Estimated by a model fitted to DFT

Fm-3m NdS(100) on F-43m BeSe(100) / surrogate r2SCAN+rVV10 (remark: this method failed a lab check: work of separation) / work of separation (WoS) 1 J m-2
Ta2GaC (0001) covered by Ti3O (0001) / surrogate r2SCAN+rVV10 / work of separation (WoS) 5.21 J m-2